Estimates, from a fitted model

Columns: ML-estimated shear modulus [GPa]; ML-estimated Young's modulus [GPa]; ML-estimated Debye characteristic temperature [K]; ML-estimated T_m [K]; ML-estimated average volume per atom [Å³]
pyrochlore Ce2La2O7, 64 174 410 2483 15.4
Zr-Mo-Ni compound ZrMoNi, 61 175 340 1725 16.1
NaMg0.9Ni0.1F3, 42 102 550 1218 11.4
PbSe0.96S0.04, 26 67 160 1320 29
LuSi5, 60 145 460 1273 18.5
Ba-Ni-Al compound BaNiAl, 17 43.7 200 1057 26
Ti-La-Pd compound TiLaPd2 (space group P4/mmm), 23 66 190 1419 20
samarium zirconium sulfide (Sm2Zr2S7), 40 100 310 1746 22
niobium germanide (Nb3.2Ge0.8), 78 214 330 2187 17.4
Ca0.9Tm0.1Mg2, 21 48.5 340 974 28
Cu2Ga0.2Ge0.8Se3, 23 59 250 1017 22
Sr9Ge3P2, 21 51 240 1488 32
Ba0.92Ni4Sb2.79Sn9.21, 40 105 250 1039 23
cobalt silicide (CoSi3), 80 209 600 1274 13.4
yttrium tungsten oxide (Y0.06W3.94O), 120 301 300 2505 14.1
potassium nitride (KN12), 6.7 16.9 240 324 14.6
PF3, 3.7 9.2 160 184 17.5
Zn-Bi compound Zn3Bi2, 15 40.1 160 727 26
gold aluminum carbide (Au3AlC), 35 95 180 1077 15.3
K4CdAg3Cl9, 10 25.3 190 725 26
Na-Li compound Na0.95Li0.05, 2.2 5.0 160 365 38
europium beryllium antimonide (Eu2BeSb2), 29 70 220 1512 28
CdAgBSe3 (space group F-43m), 16 44.2 180 1005 22
Yb2Ge0.1Si1.9O7, 68 193 480 2173 12.4